Properties predicted by machine learning for real and hypothetical materials:

Within ML-r2SCAN meta-GGA, Cu$_3$Ni$_4$V (No. 139) is found to have a magnetic moment of 0.000 μ_B/atom.
Within ML-r2SCAN meta-GGA, Sc8Ga4Co3Rh9 (R3m) is found to have a magnetic moment of 0.001 μ_B/atom.
Nb$_3$Fe$_2$Y (No. 63) was studied in ML-r2SCAN meta-GGA, where its magnetic moment equals 0.001 μ_B/atom.
Within ML-r2SCAN meta-GGA, SnCu$_2$Ru$_5$ (No. 123) is found to have a magnetic moment of 0.000 μ_B/atom.
Cs16Hg7SnCl8Br24 (Cm) was studied in ML-HSEsol, where its magnetic moment equals 0.000 μ_B/atom.
Within ML-r2SCAN meta-GGA, Cu$_2$SiSeS$_2$ (No. 44) is found to have a magnetic moment of 0.000 μ_B/atom.
CsPtSe (P21/c) was studied in ML-r2SCANh, where its magnetic moment equals 0.000 μ_B/atom.
CuLaSrAsO$_6$ (No. 2) was studied in ML-r2SCAN meta-GGA, where its magnetic moment equals 0.000 μ_B/atom.
V$_2$AsC (No. 194) was studied in ML-r2SCAN meta-GGA, where its magnetic moment equals 0.000 μ_B/atom.
Ir$_2$MgGeS$_6$ (No. 163) was studied in ML-r2SCAN+rVV10, where its magnetic moment equals 0.000 μ_B/atom.
ScAsS$_3$ (No. 11) was studied in ML-r2SCAN+rVV10, where its magnetic moment equals 0.000 μ_B/atom.
ZnNa$_4$P$_2$ (No. 9) was studied in ML-r2SCAN+rVV10, where its magnetic moment equals 0.000 μ_B/atom.
Ba3MgNb32O56 (Pm) was studied in ML-r2SCAN meta-GGA, where its magnetic moment equals 0.001 μ_B/atom.
Within ML-r2SCAN meta-GGA, Bi$_2$PtPd$_8$ (No. 71) is found to have a magnetic moment of 0.000 μ_B/atom.
Within ML-r2SCAN+rVV10, Ca2RuO4 (Pbca) is found to have a magnetic moment of 0.015 μ_B/atom.
Ge$_6$S$_5$ (No. 12) was studied in ML-optB86b-vdW, where its magnetic moment equals 0.000 μ_B/atom.